Learned estimates of DFT results for possibly hypothetical materials (not calculations):

ML-r2SCAN+rVV10 run on Ta-ended Ta2AlC(0001) (211 MAX type) with a Sc(0001) overlayer (remark: this method failed a lab check) finished: work of separation = 3.76 J/m²
ML-DFT (r2SCAN) run on NbAu2 contact to CdS(10-10) finished: interfacial energy γ = 0.90 J/m²